melt-quenched amorphous silicon-arsenic-antimony-selenium-sulfur (3 at.% Si, 19 at.% As, 13 at.% Sb, 17 at.% Se and 48 at.% S) | ML-r2SCAN+D3 (remark: a learned potential made the glass) | energy of formation per atom: -0.13 eV atom⁻¹
melt-quenched amorphous Si₁₃.₆Sc₁₂Y₁₁.₆Al₂.₈O₄₆.₂N₁₃.₈ | ML-DFT-r2SCAN (remark: a learned potential made the glass) | energy of formation per atom: -2.95 eV atom⁻¹